Machine-learning estimates, not calculations

When the interface between Ga(010) and ScB₂(101̄1) is calculated with ML-r2SCAN+rVV10 (remark: this method has passed no lab check, and failed one on pairs that react), the interfacial work of separation is 2.31 J/m². When PtSn(101̄0) with a Co₂MnSi(110) overlayer is calculated with ML-r2SCAN+rVV10, the interfacial work of separation is 2.58 J/m². When RbLuSe₂(0001) with a Rh(100) overlayer is calculated with ML-r2SCAN+rVV10 (remark: this method failed a lab check: work of separation), the interfacial work of separation is 0.51 J/m². When Ti₂GaN(0001) with a V₂AlC(0001) overlayer is calculated with ML-r2SCAN+rVV10, the interfacial work of separation is 5.56 J/m².